Estimated by a model fitted to DFT

{"formula": "monoclinic ZrO2", "sg": "P21/c", "case": "Ga on the Zr sublattice as a nearest neighbour of the Ba-on-Zr substitution", "xc": "ML-estimated HSE06", "energy released by the reaction Ba_Zr(0) + Ga_Zr(-1) → Ba_Zr–Ga_Zr(-1) [eV]": 1.66}